According to ML-r²SCAN, V2CuAl [P4/mmm] has a formation energy of -0.2 eV per atom.
At the ML-r2SCAN and r2SCAN+rVV10 level, Cs2GeAs3Se3S3 [P21] shows an electronic permittivity of 5.3.
At the ML-r2SCAN+rVV10 level, glassy B2O3-Sc2O3-SiO2 (25.5 mol% Sc2O3 and 18.2 mol% SiO2, balance B2O3) (remark: a learned potential made the glass) shows a density of 2.6 g/cm³.
At the ML-r2SCAN+rVV10 with HSE06 band edges level, P63/mmc PtSn(10-10) on P42/mnm FeF2(110) (remark: this method failed a lab check) shows an electron barrier of 2.1 eV.
At the ML-r²SCAN level, Sc2Mg14Si4Te7S [Cmcm] shows a formation energy of -0.7 eV per atom.
At the ML-r²SCAN level, a neutral Ba vacancy (VBa) in PtBaP [P-6m2] (Ba-rich) shows a formation energy of 4.3 eV.
According to ML-r²SCAN, Ir9Si5 [P-3m1] has a bulk modulus of 273 GPa.
According to ML-r²SCAN, AgBaP3O9 [I-42m] has an electronic permittivity by r2SCAN of 2.6.